tetragonal YHf<sub>2</sub>Ga<sub>2</sub> [P4/mbm, No. 127], (221) surface by ML-DFT-r2SCAN => surface energy σ 1.7 J/m^2
tetragonal SnSe [P4<sub>2</sub>/m, No. 84], (120) surface by ML-r2SCAN+rVV10 => surface energy σ 0.3 J/m^2